Approximate values: calculated results with some random noise added.

In this work, the W_sep (unrelaxed) for an Ir3Sb/HfSiO4 gate stack (remark: a learned potential made the glass) at the approximate r2SCAN level is 0.5 J/m^2.
With the approximate r2SCAN+rVV10 functional, the W_ad (unrelaxed) for monolayer ZrNCl on Sc(0001) (remark: the sheet didn't stay whole) works out to 2.24 J/m^2.
What does approximate r2SCAN+rVV10 give for the W_ad (unrelaxed) of a NiSi2 (110) contact to 1L MoTe2? about 0.59 J/m^2.
For the W_sep (unrelaxed) of a La3Au/SiO2 gate stack (remark: a learned potential made the glass), approximate r2SCAN yields about 2.23 J/m^2.
Here the W_sep (unrelaxed) for crystalline NbZrN2 on amorphous HfO2 with 4.5 O/nm² between them (remark: a learned potential made the glass) is given by approximate r2SCAN as about 3.7 J/m^2.
System: a largely disordered Pb3Ni/ZrO2 gate stack (remark: a learned potential made the glass); functional: approximate r2SCAN; W_sep (unrelaxed): about 0.53 J/m^2.
The value we adopt for the approximate r2SCAN+rVV10 W_ad (unrelaxed) of an Au (111) contact to 1L SnSe2 is about 0.69 J/m^2.
The approximate r2SCAN+rVV10 number for the W_ad (unrelaxed) of a Td-MoTe2 contact to 1L SnS2 is about 0.14 J/m^2.
